Approximate values from a learned model for materials that may not exist

Calculations on a ScCu₂Ga/AlGaSb₂(001) Schottky junction with ML-r²SCAN with HSE06 band edges (remark: this method failed a lab check) yield a Schottky barrier height for electrons of 0.23 eV.
Calculations on the (010) surface of TbWB4 (Cmmm) with ML-r2SCAN meta-GGA yield a WF of 3.48 eV.